ML estimates for materials that may not exist (not simulated directly):

With ML-r²SCAN, we obtain for copper magnesium manganese sulfide (Cu2MgMnS4) (I-42m, tetragonal) (remark: without LO-TO splitting) a highest zone-center phonon frequency of 359 cm-1.
Calculations on gallium chromium hafnium selenide (GaCr3HfSe8) (R3m, rhombohedral) with ML-r²SCAN (remark: without LO-TO splitting) yield a highest zone-center phonon frequency of 294 cm-1.
Calculations on SrHfTeO6 (P312) with ML-r²SCAN (remark: without LO-TO splitting) yield a highest zone-center phonon frequency of 688 cm-1.
Calculations on K6CoBr10 (I23) with ML-r2SCAN+rVV10 (remark: without LO-TO splitting) yield a highest zone-center phonon frequency of 212 cm-1.
Calculations on KAlAg4H8 (P4/n, tetragonal) with ML-r2SCAN+rVV10 (remark: without LO-TO splitting) yield a highest zone-center phonon frequency of 1768 cm-1.
With ML-r2SCANh, we obtain for CdBa2B6O12 (P4/nmm, tetragonal) (remark: without LO-TO splitting) a highest zone-center phonon frequency of 1521 cm-1.
Calculations on intermetallic MgSn (P6/mmm, hexagonal) with ML-r²SCAN (remark: without LO-TO splitting) yield a highest zone-center phonon frequency of 239 cm-1.
With ML-HSE06+D3, we obtain for LaTlTeSe (P1, triclinic) (remark: without LO-TO splitting) a highest zone-center phonon frequency of 150 cm-1.
With ML-r²SCAN, we obtain for silver cadmium indium sulfide (AgCdInS3) (Cm, monoclinic) (remark: without LO-TO splitting) a highest zone-center phonon frequency of 331 cm-1.
With ML-r2SCAN+rVV10, we obtain for Y6Mg3Ta2Se3S18 (Immm) (remark: without LO-TO splitting) a highest zone-center phonon frequency of 441 cm-1.
With ML-r2SCAN+U, we obtain for palladium indium oxide (Pd2In2O7) (I41/amd, tetragonal) (remark: without LO-TO splitting) a highest zone-center phonon frequency of 719 cm-1.
Calculations on lithium samarium yttrium telluride (LiSm2YTe5) (Immm, orthorhombic) with ML-r²SCAN (remark: without LO-TO splitting) yield a highest zone-center phonon frequency of 284 cm-1.